Surrogate-model predictions

Pm-3m MgPd(110) on Pnma YScO3(100); ML-r2SCAN+rVV10 (remark: this method failed a lab check: work of separation); work of separation: 1.52 J/m²
Hf (10-10) [P6_3/mmc] on top of RbErS2 (10-11) [R-3m]; ML-r2SCAN+rVV10 (remark: this method failed a lab check: work of separation); work of separation: 1.56 J/m²
Rh (001) on top of TiAl-terminated Ti3AlN (001) (antiperovskite type); ML-r2SCAN+rVV10 (remark: this method has passed no lab check, and failed one on pairs that react); work of separation: 5.13 J/m²
Im-3m V(110) on Fd-3m ZnFe2O4(110); ML-r2SCAN+rVV10 (remark: this method failed a lab check: work of separation); work of separation: 3.71 J/m²
Ta2N (0001) [P-31m] on top of Ir3Si (101) [I4/mcm]; ML-r2SCAN+rVV10; work of separation: 6.68 J/m²
TiSb2 (101) [I4/mcm] on top of Bi2GeO5 (100) [Cmc2_1]; ML-r2SCAN+rVV10 (remark: this method failed a lab check: work of separation); work of separation: 1.52 J/m²
P4/mmm TiAlN2(001) [rock salt (100)] on P63/mmc AuSn(10-10); ML-r2SCAN+rVV10; work of separation: 1.5 J/m²
BaAg5 (0001) [P6/mmm] on top of Al4C3 (0001) [R-3m]; ML-r2SCAN+rVV10 (remark: this method failed a lab check: work of separation); work of separation: 1.27 J/m²
La (001) on top of MgB-terminated MgB2 (10−14) (aluminium diboride type); ML-r2SCAN+rVV10 (remark: this method has passed no lab check, and failed one on pairs that react); work of separation: 2.39 J/m²
Zr(0001) on BaO-ended BaSnO3(001) (cubic perovskite structure); ML-r2SCAN+rVV10 (remark: this method failed a lab check: a work of adhesion's change between two substrates); work of separation: 1.56 J/m²
Ti2AlC (0001) [P6_3/mmc] on top of Al2O3 (11-23) [R-3c]; ML-r2SCAN+rVV10 (remark: this method failed a lab check: work of separation); work of separation: 2.39 J/m²
Zn (0001) on top of SnO (001) (litharge type); ML-r2SCAN+rVV10 (remark: this method failed a lab check: a work of adhesion's change between two substrates); work of separation: 0.41 J/m²